Na(110)/CeO2(111) (fluorite type) interface by ML-r²SCAN+rVV10 with HSE06 band edges → electron Schottky barrier 0.66 eV
La(111) on Li3PO4(010) (lithiophosphate structure) by ML-r²SCAN+rVV10 with HSE06 band edges → electron Schottky barrier 2.76 eV
Sb(0001) on BaWO4(001) (scheelite structure) by ML-r²SCAN+rVV10 with HSE06 band edges → electron Schottky barrier 2.57 eV
Pd(001) on ZrSiO4(101) (zircon structure) by ML-r²SCAN+rVV10 with HSE06 band edges → electron Schottky barrier 3.60 eV
AgMg(110) on Al-ended LiAlO2(101) (γ-LiAlO2 structure) by ML-r²SCAN+rVV10 with HSE06 band edges → electron Schottky barrier 2.52 eV
TiN(001)/Ca-ended CaZrO3(010) (orthorhombic perovskite type) interface by ML-r²SCAN+rVV10 with HSE06 band edges → electron Schottky barrier 0.92 eV
Re(0001)/LiGaO2(100) (β-NaFeO2 type) interface by ML-r²SCAN+rVV10 with HSE06 band edges → electron Schottky barrier 1.60 eV
Sb(0001) on MgSiN2(100) (β-NaFeO2 structure) by ML-r²SCAN+rVV10 with HSE06 band edges → electron Schottky barrier 3.13 eV
Mo(110)/SnO2(101) (rutile type) interface by ML-r²SCAN+rVV10 with HSE06 band edges → electron Schottky barrier -0.31 eV
Zn(0001)/GaN(10−10) (wurtzite type) interface by ML-r²SCAN+rVV10 with HSE06 band edges → electron Schottky barrier 1.17 eV
NiAl(110)/Ga2O3(010) (β-gallia structure) interface by ML-r²SCAN+rVV10 with HSE06 band edges → electron Schottky barrier 0.78 eV
Ba(110)/LiCl(001) (rock salt type) interface by ML-r²SCAN+rVV10 with HSE06 band edges → electron Schottky barrier 1.78 eV
In(101)/Y2O3(110) (bixbyite type) interface by ML-r²SCAN+rVV10 with HSE06 band edges → electron Schottky barrier 1.92 eV
W(110)/LaOBr(001) (matlockite type) interface by ML-r²SCAN+rVV10 with HSE06 band edges → electron Schottky barrier 1.36 eV
CuZn(110)/Li3PO4(110) (lithiophosphate type) interface by ML-r²SCAN+rVV10 with HSE06 band edges → electron Schottky barrier 4.79 eV
Na(110) on Zr-ended SrZrO3(010) (orthorhombic perovskite structure) by ML-r²SCAN+rVV10 with HSE06 band edges → electron Schottky barrier 0.46 eV
CoAl(110) on YVO4(110) (zircon structure) by ML-r²SCAN+rVV10 with HSE06 band edges → electron Schottky barrier 0.38 eV
Mg(0001)/Ta2O5(111) (B-type pentoxide type) interface by ML-r²SCAN+rVV10 with HSE06 band edges → electron Schottky barrier 0.47 eV
Pt(111) on CaO(001) (rock salt structure) by ML-r²SCAN+rVV10 with HSE06 band edges → electron Schottky barrier 3.37 eV
Bi(0001)/InTaO4(010) (wolframite type) interface by ML-r²SCAN+rVV10 with HSE06 band edges → electron Schottky barrier 2.14 eV
Sb(0001)/Ta2O5(110) (B-type pentoxide type) interface by ML-r²SCAN+rVV10 with HSE06 band edges → electron Schottky barrier 2.42 eV
TiAl(101) on MgF2(101) (rutile structure) by ML-r²SCAN+rVV10 with HSE06 band edges → electron Schottky barrier 2.67 eV
Ce(001)/TiO2(101) (rutile structure) interface by ML-r²SCAN+rVV10 with HSE06 band edges → electron Schottky barrier 0.31 eV
Cu3Au(111)/SiO2(110) (rutile structure) interface by ML-r²SCAN+rVV10 with HSE06 band edges → electron Schottky barrier 3.37 eV